Surrogate-model predictions

NiSi (111)/BaPd (111) interface; ML-r2SCAN+rVV10; work of separation per unit area 2.51 J/m^2
rhombohedral BaTiO3 (11-20)/BiCuS2 (001) interface; ML-r2SCAN+rVV10; work of separation per unit area 0.47 J/m^2
Fm-3m Li3Sb(110) on I4/mmm OsAl2(001); ML-r2SCAN+rVV10; work of separation per unit area 1.4 J/m^2
P63mc GaN(11-20) on Immm Na2PtO2(001); ML-r2SCAN+rVV10; work of separation per unit area 0.88 J/m^2